Crystal  Symmetry  Method  Elastic shear modulus [GPa]
tetragonal CuIn₃La₁₂  #123  ML-DFT-r2SCAN  18.6